compound  symmetry  case  method  result
C12H8Cl2O9Pb2S2  P-1  -  ML-HSE06  normal-incidence reflectance below the band gap 0.081
Al₂ScPr₃  P4/mmm, no. 123  -  ML-r2SCAN  intensity reflection coefficient at 650 nm 59.1 %
Al₄AgPtSc₂  Amm2, no. 38  -  ML-r2SCAN  imaginary part of the dielectric constant at a wavelength of 633 nm 22.3
In₂BaAs₂  P2₁/m, no. 11  -  ML-r2SCAN+rVV10  effective electron mass in the c direction 0.229 m₀
Mg₂Y₃Sb₄  C2/m, no. 12  -  ML-r2SCAN  reflectivity at the dip 38.8 %
W₄LuAs₂Si₈  I4/mmm, no. 139  -  ML-r2SCAN  bulk/shear modulus ratio 1.29
IrSe₂Pt  P4/mmm, no. 123  -  ML-r2SCAN  plasmonic FOM (−Re ε/Im ε) at 633 nm 0.03
Sr4ZrMo2C2O15  Pnma  -  ML-r2SCAN+rVV10  longitudinal speed of sound 5.42 km/s
copper(I) perrhenate  I-4, no. 82  -  ML-r2SCAN+U shifted to the HSE06 gap  real part of the refractive index at 589 nm with the electric field perpendicular to c 2.23
Mn₈In₂Pt  C2/m, no. 12  -  ML-r2SCAN  SOC-corrected cohesive energy 3.36 eV atom⁻¹
IrSbS  Pca2₁, no. 29  (010) surface plane  ML-r2SCAN  filled surface-state position with respect to the VB maximum 0.299 eV
Cs₅AsP₄Se₁₂  P4₂/m, no. 84  -  ML-r2SCAN+rVV10 shifted to the HSE06 gap  direct-transition absorption coefficient α(589 nm) 0.0 per μm